Surrogate-model predictions

Formula & Symmetry & Case & Theory & Result \\
\hline
zincblende zinc telluride & - & Mn-Nb pair (Mn_i–Nb_Zn) & ML-predicted hybrid DFT (HSE06) & Eb for Fermi level at the conduction band minimum (positive if bound) 0.49 eV \\
diamond-cubic germanium & - & K-Be pair (K_i–Be_i) & ML-estimated hybrid DFT (HSE06) & Eb for Be_i^{×} + K_i^{•} → (Be_i-K_i)^{•} (positive if bound) 0.46 eV \\
hexagonal boron nitride & - & P-Be pair (PN–BeB) & ML-estimated hybrid DFT (HSE06) & Eb for Be_B^{×} + P_N^{••} → (Be_B-P_N)^{••} (positive if bound) 3.22 eV \\
m-zirconia & - & Na-Ge pair (Na_i–Ge_Zr) & surrogate hybrid DFT (HSE06) & Eb for Ge_Zr′′ + Na_i^{•} → (Ge_Zr-Na_i)′ (positive if bound) 0.82 eV \\
hexagonal lanthanum oxide & P-3m1 & K-Hf pair (K_i–Hf_La) & estimated hybrid DFT (HSE06) & Eb for Fermi level in the middle of the gap (positive if bound) 0.3 eV \\
zincblende cadmium telluride & - & Ga-Br pair (GaCd–BrTe) & surrogate hybrid DFT (HSE06) & Eb for neutral defects (positive if bound) -0.04 eV \\
4H-silicon carbide & P6_3mc & N-Bi pair (N_i–Bi_C) & estimated hybrid DFT (HSE06) & Eb for neutral defects (positive if bound) 1.55 eV \\
InGaZnO4 & P2/m & Nb on In's site next to a vacancy of Ga, an ordered alloy & ML-hybrid DFT (HSE06) & Eb for Nb_In^{••} + V_Ga^{×} → (Nb_In-V_Ga)^{••} (positive if bound) 0.37 eV \\
zincite (ZnO) & - & pair made of Mg substituting for Zn and B substituting for Zn & ML-predicted hybrid DFT (HSE06) & Eb for Fermi level at the valence band maximum (positive if bound) 0.04 eV \\
zincblende gallium antimonide & - & Li-Nb pair (Li_i–Nb_Ga) & surrogate hybrid DFT (HSE06) & Eb for Nb_Ga^{×} + Li_i^{•} → (Nb_Ga-Li_i)^{•} (positive if bound) 0.11 eV \\
wurtzite gallium nitride & - & vanadium at an interstitial site complexed with S at the N position & surrogate hybrid DFT (HSE06) & Eb for Fermi level at the conduction band minimum (positive if bound) 0.2 eV \\
zincblende indium phosphide & F-43m & F-Ba pair (F_i–Ba_In) & ML-predicted hybrid DFT (HSE06) & Eb for Ba_In^{•} + F_i^{•} → (Ba_In-F_i)^{••} (positive if bound) 0.49 eV \\
zincblende aluminum arsenide & F-43m & Ni-H pair (Ni_i–H_i) & estimated hybrid DFT (HSE06) & Eb for H_i′ + Ni_i^{•} → (H_i-Ni_i)^{×} (positive if bound) 0.98 eV \\
cubic indium oxide & - & Ca-C pair (CaIn–CIn) & ML-hybrid DFT (HSE06) & Eb for Fermi level at the host's own trapped hole's level (positive if bound) 0.94 eV \\
theta-alumina & - & F-C pair (FO–CO) & estimated hybrid DFT (HSE06) & Eb for C_O^{×} + F_O^{•} → (C_O-F_O)^{•} (positive if bound) 0.14 eV \\
zincblende gallium arsenide & F-43m & K-Ga pair (KGa–GaAs) & ML-hybrid DFT (HSE06) & Eb for Fermi level at the conduction band minimum (positive if bound) -0.85 eV \\